Estimates from a network trained on simulations for real and hypothetical materials (not calculations):

Task: estimate the ML-r²SCAN result for tetragonal MgAuSr (P4/nmm).
Answer: width of hyperbolic range 0.00 eV

Task: estimate the ML-r²SCAN result for tetragonal Sc2ON (I4_1/amd).
Answer: predicted band gap with spin-orbit coupling 0.0 eV